Surrogate-model predictions

ML-predicted r²SCAN+rVV10 gives cubic HfC(100) grown on orthorhombic Sb2Se3(100) (remark: this method failed a lab check: work of separation) a work of separation of 0.57 J m-2. ML-predicted r²SCAN+rVV10 predicts that hexagonal Hf5Si3(0001) grown on tetragonal LaOF(101) (remark: this method failed a lab check: work of separation) has a work of separation of 1.67 J m-2. ML-predicted r²SCAN+rVV10 gives tetragonal TaMoN(001) grown on tetragonal Ba2CaWO6(110) (remark: this method failed a lab check: work of separation) a work of separation of 1.98 J m-2. ML-predicted r²SCAN+rVV10 gives P-3m1 PdTe2(0001) on Fd-3m YRh2(111) a work of separation of 2.49 J m-2. ML-predicted r²SCAN+rVV10 predicts that tetragonal Nb5Te4(110) grown on cubic TmTl(100) has a work of separation of 1.8 J m-2. ML-predicted r²SCAN+rVV10 gives Pm-3m ThTe(110) on Fm-3m BaF2(111) (remark: this method failed a lab check: work of separation) a work of separation of 0.91 J m-2. ML-predicted r²SCAN+rVV10 predicts that orthorhombic InS(100) grown on tetragonal AgAlTe2(101) has a work of separation of 0.22 J m-2. ML-predicted r²SCAN+rVV10 predicts that cubic K2PtCl6(100) grown on cubic SrF2(111) has a work of separation of 0.16 J m-2. ML-predicted r²SCAN+rVV10 predicts that cubic TiRe(100) grown on tetragonal Th2N2Te(101) (remark: this method failed a lab check: work of separation) has a work of separation of 2.17 J m-2. ML-predicted r²SCAN+rVV10 gives cubic Nb(110) grown on orthorhombic AgCuS(110) (remark: this method failed a lab check: work of separation) a work of separation of 2.93 J m-2. ML-predicted r²SCAN+rVV10 gives hexagonal AuSn(10-10) grown on cubic PbTiO3(100) (remark: this method failed a lab check: work of separation) a work of separation of 0.66 J m-2. ML-predicted r²SCAN+rVV10 gives cubic YB6(110) grown on orthorhombic Sc2S3(001) (remark: this method failed a lab check: work of separation) a work of separation of 1.25 J m-2. ML-predicted r²SCAN+rVV10 gives cubic V3Si(111) grown on orthorhombic HfSi(001) a work of separation of 3.92 J m-2. ML-predicted r²SCAN+rVV10 predicts that orthorhombic Cu3Ge(001) grown on tetragonal Ta3B2(111) has a work of separation of 3.94 J m-2. ML-predicted r²SCAN+rVV10 predicts that hexagonal V2AlC(10-10) grown on cubic Xe(111) (remark: this method failed a lab check: work of separation) has a work of separation of 0.15 J m-2. ML-predicted r²SCAN+rVV10 predicts that cubic Ti3AlC(100) grown on cubic ScNiSb(110) (remark: this method failed a lab check: work of separation) has a work of separation of 2.41 J m-2. ML-predicted r²SCAN+rVV10 predicts that I4/mmm NbPd3(001) on Fm-3m NiSi2(111) has a work of separation of 3.57 J m-2. ML-predicted r²SCAN+rVV10 gives orthorhombic V6Si5(011) grown on cubic ScRh3(110) a work of separation of 4.72 J m-2. ML-predicted r²SCAN+rVV10 predicts that P6/mmm TaB2(10-11) on R-3 Ba2BiSbO6(11-20) (remark: this method failed a lab check: work of separation) has a work of separation of 1.76 J m-2. ML-predicted r²SCAN+rVV10 predicts that Pb(001)/VC(110) (rock salt type) (remark: this method has passed no lab check, and failed one on pairs that react) has a work of separation of 1.74 J m-2. ML-predicted r²SCAN+rVV10 predicts that orthorhombic FeAl3Si2(001) grown on cubic Rh(100) has a work of separation of 5.43 J m-2. ML-predicted r²SCAN+rVV10 gives trigonal HfTe2(0001) grown on cubic V3Si(100) a work of separation of 1.54 J m-2. ML-predicted r²SCAN+rVV10 predicts that Fm-3m Li2S(111) on P21/c NdPO4(001) has a work of separation of 0.62 J m-2. ML-predicted r²SCAN+rVV10 predicts that P4/nmm BiOI(001) on P4/nmm SrTiN2(001) has a work of separation of 0.49 J m-2. ML-predicted r²SCAN+rVV10 predicts that hexagonal ZrNi3(0001) grown on hexagonal TaB2(0001) has a work of separation of 4.82 J m-2. ML-predicted r²SCAN+rVV10 predicts that tetragonal Hf3Te2(001) grown on rhombohedral ZnTiO3(0001) (remark: this method failed a lab check: work of separation) has a work of separation of 0.49 J m-2. ML-predicted r²SCAN+rVV10 predicts that cubic Mo3Ga(111) grown on InSe(0001) [P6_3/mmc] (remark: this method failed a lab check: work of separation) has a work of separation of 1.52 J m-2. ML-predicted r²SCAN+rVV10 predicts that cubic Ir(110) grown on cubic ZnSe(110) (remark: this method failed a lab check: work of separation) has a work of separation of 2.57 J m-2. ML-predicted r²SCAN+rVV10 gives cubic ScAs(100) grown on orthorhombic Bi2Al4O9(001) (remark: this method failed a lab check: work of separation) a work of separation of 0.95 J m-2. ML-predicted r²SCAN+rVV10 predicts that cubic LaN(100) grown on rhombohedral MgTiO3(01-12) has a work of separation of 2.63 J m-2. ML-predicted r²SCAN+rVV10 gives Fd-3m SrPd2(100) on I4/m Zr5Te4(100) a work of separation of 1.19 J m-2. ML-predicted r²SCAN+rVV10 predicts that cubic ZrC(100) grown on cubic SrHg(110) has a work of separation of 1.5 J m-2.